Machine-learning estimates, not calculations

formula	theory	remark	W<sub>sep</sub> [J/m2]
P-62m TaN(11-20) on Pnma Sn2S3(001)	ML-r2SCAN+rVV10	this method failed a lab check: work of separation	0.41
cubic TaIr<sub>3</sub>(111) grown on orthorhombic Si<sub>2</sub>N<sub>2</sub>O(100)	ML-r2SCAN+rVV10	this method failed a lab check: work of separation	3.25
rhombohedral Y6WO12(10-11) on a tetragonal Cu2ZnGeS4(110) substrate	ML-r2SCAN+rVV10	-	1.18
interface between Pt(111) and N-terminated TaN(10−12) (tungsten carbide type)	ML-r2SCAN+rVV10	this method has passed no lab check, and failed one on pairs that react	2.54
NiAs-type RhTe(10-11) grown on hexagonal YSi<sub>2</sub>(10-10)	ML-r2SCAN+rVV10	-	2.36
Fm-3m LuS(100) on Pnnm CuSe2(101)	ML-r2SCAN+rVV10	-	2.31
tetragonal Sn(110) grown on cubic SrF<sub>2</sub>(111)	ML-r2SCAN+rVV10	this method failed a lab check: work of separation	0.26
I41md NbAs(001) on I41/amd Zr9S2(001)	ML-r2SCAN+rVV10	-	4.25
interface between Sc(0001) and TaN-terminated ε-Fe2N-structured Ta<sub>2</sub>N(−12−11)	ML-r2SCAN+rVV10	this method has passed no lab check, and failed one on pairs that react	3.72
trigonal Ag<sub>2</sub>F(01-11) grown on cubic PbSe(110)	ML-r2SCAN+rVV10	this method failed a lab check: work of separation	0.99
tetragonal Cu<sub>2</sub>S(101) grown on ReO3-type ScF<sub>3</sub>(110)	ML-r2SCAN+rVV10	-	0.39
R-3m HgIn(11-20) on P63mc Ru7B3(10-10)	ML-r2SCAN+rVV10	-	2.55
Fm-3m TbTe(100) on P63/mmc BN(0001)	ML-r2SCAN+rVV10	this method failed a lab check: work of separation	0.31
cubic Ge(100) grown on orthorhombic Sr<sub>2</sub>Ta<sub>2</sub>O<sub>7</sub>(010)	ML-r2SCAN+rVV10	-	0.5
TiSi<sub>2</sub>(001) [Cmcm] grown on marcasite-type OsSb<sub>2</sub>(101)	ML-r2SCAN+rVV10	this method failed a lab check: work of separation	2.19
face-centered cubic Pt(100) grown on B3 BeTe(110)	ML-r2SCAN+rVV10	this method failed a lab check: work of separation	2.78
trigonal Tm<sub>2</sub>O<sub>2</sub>S(0001) grown on cubic FeSi(100)	ML-r2SCAN+rVV10	-	1.75
hexagonal YSi<sub>2</sub>(10-10) grown on tetragonal ZrAl<sub>3</sub>(001)	ML-r2SCAN+rVV10	-	3.05
Pm-3m NiAl(110) on R-3c InBO3(10-11)	ML-r2SCAN+rVV10	this method failed a lab check: work of separation	1.25
interface between Mg(0001) and Ta-terminated 211 MAX-structured Ta<sub>2</sub>AlC(0001)	ML-r2SCAN+rVV10	this method has passed no lab check, and failed one on pairs that react	3.15
orthorhombic Sr<sub>2</sub>Si(001) grown on orthorhombic AlGaN<sub>2</sub>(100) [wurtzite (11-20)]	ML-r2SCAN+rVV10	-	1.51
Fm-3m PbS(110) on I-42d CuInSe2(103)	ML-r2SCAN+rVV10	-	0.54
Co(0001) on PtCoO2(11−20) (delafossite structure)	ML-r2SCAN+rVV10	this method has passed no lab check, and failed one on pairs that react	3.13
Cu3Au-type HfIr<sub>3</sub>(111) grown on MgCu2-type ScNi<sub>2</sub>(100)	ML-r2SCAN+rVV10	-	4.5